Machine-learning estimates, not calculations

m-HfO2, extra Fe atom between lattice sites in the first coordination shell of P occupying one O site | ML-estimated HSE06 (remark: shallow levels aren't counted) | transition level for +3/+2 relative to the VBM 1.92 eV